Surrogate-model predictions

| crystal | method | remark | ideal work of separation [J m-2] |
|---|---|---|---|
| orthorhombic YGe3(010)/cubic VRh3(111) interface | estimated r2SCAN+rVV10 | - | 4.09 |
| trigonal CaMg2Bi2(0001)/cubic InSb(111)A interface | estimated r2SCAN+rVV10 | - | 0.91 |
| cubic Mo3Ga(110)/hexagonal AlN(11-20) interface | estimated r2SCAN+rVV10 | this method failed a lab check: work of separation | 2.87 |
| cubic Cr(100)/tetragonal Pb2ZrTiO6(110) [perovskite (100)] interface | estimated r2SCAN+rVV10 | this method failed a lab check: work of separation | 2.29 |
| Pm-3m PrB6(111) on Immm V3B4(001) | estimated r2SCAN+rVV10 | - | 3.28 |
| hexagonal NiAs(10-10)/cubic Nb3Sn(100) interface | estimated r2SCAN+rVV10 | - | 3.23 |
| trigonal Ge3N4(10-10)/cubic BAs(110) interface | estimated r2SCAN+rVV10 | - | 1.63 |
| Pm-3m Ti3InN(100) on Pm-3m KTaO3(110) | estimated r2SCAN+rVV10 | this method failed a lab check: work of separation | 1.76 |
| tetragonal IrO2(100)/cubic SnTe(100) interface | estimated r2SCAN+rVV10 | this method failed a lab check: work of separation | 1.75 |
| cubic TmMg(100)/orthorhombic SrGd2O4(001) interface | estimated r2SCAN+rVV10 | this method failed a lab check: work of separation | 1.81 |
| cubic Si(100)/tetragonal MgGeAs2(001) interface | estimated r2SCAN+rVV10 | - | 1.64 |
| P4/nmm TaMoN(001) on Pm-3m LaSn3(100) | estimated r2SCAN+rVV10 | - | 1.44 |
| cubic Si(100)/tetragonal Cu2HgGeS4(001) interface | estimated r2SCAN+rVV10 | - | 1.25 |
| P4/nmm TaMoN(001) on P-6m2 MoP(10-10) | estimated r2SCAN+rVV10 | - | 1.89 |
| hexagonal HfB2(11-20)/hexagonal LaCu2(10-11) interface | estimated r2SCAN+rVV10 | - | 3.27 |
| Cd(0001) on VN(110) (rock salt structure) | estimated r2SCAN+rVV10 | this method has passed no lab check, and failed one on pairs that react | 1.54 |
| Fm-3m Ir(100) on P21/c Bi2O3(010) | estimated r2SCAN+rVV10 | this method failed a lab check: work of separation | 1.28 |
| cubic ScS(100)/orthorhombic ZnAs(001) interface | estimated r2SCAN+rVV10 | this method failed a lab check: work of separation | 0.79 |
| Pa-3 MgSe2(110) on P42/mnm MgH2(110) | estimated r2SCAN+rVV10 | - | 0.98 |
| CuZn(110) in contact with MgWO4(−111) | estimated r2SCAN+rVV10 | this method failed a lab check: a work of adhesion's change between two substrates | 0.74 |
| cubic NbN(100)/orthorhombic CaSc2O4(001) interface | estimated r2SCAN+rVV10 | this method failed a lab check: work of separation | 1.87 |
| tetragonal CoSn2(101)/hexagonal Mg(0001) interface | estimated r2SCAN+rVV10 | - | 1.28 |
| tetragonal NbPd3(112)/TiO2(101) (I4_1/amd) interface | estimated r2SCAN+rVV10 | this method failed a lab check: work of separation | 1.38 |
| TiSi2(021) (Cmcm)/tetragonal PdHg(110) interface | estimated r2SCAN+rVV10 | - | 2.23 |
| C2/m CoGe(110) on Pnma Nb2C(201) | estimated r2SCAN+rVV10 | - | 4.24 |
| cubic NiMnSb(110)/SiO2(100) (P4_12_12) interface | estimated r2SCAN+rVV10 | this method failed a lab check: work of separation | 2.03 |
| cubic AlSb(111)A/cubic ZnTe(111)B interface | estimated r2SCAN+rVV10 | - | 1.39 |
| orthorhombic CuTe(001)/monoclinic TiO(001) interface | estimated r2SCAN+rVV10 | - | 1.25 |
| cubic BaTe(100)/tetragonal K2PdCl4(201) interface | estimated r2SCAN+rVV10 | - | 0.24 |
| Im-3m Li(110) on Cmcm NiB(010) | estimated r2SCAN+rVV10 | - | 2.4 |
| Pm-3m MgAu(100) on P63/mmc Mg(10-11) | estimated r2SCAN+rVV10 | - | 2.18 |
| orthorhombic NiSi(011)/cubic ScPt3(100) interface | estimated r2SCAN+rVV10 | - | 4.1 |